Values estimated by a neural network for real and hypothetical materials (not first-principles results).

With ML-r2SCAN, we obtain for Zr₂CuZn (Amm2) a resistivity times mean free path along worst axis of 18 ×10⁻¹⁶ Ω m².
With ML-r2SCAN, we obtain for Al₂RePt₃Rh₈ (I4/mmm) a resistivity times mean free path along worst axis of 22 ×10⁻¹⁶ Ω m².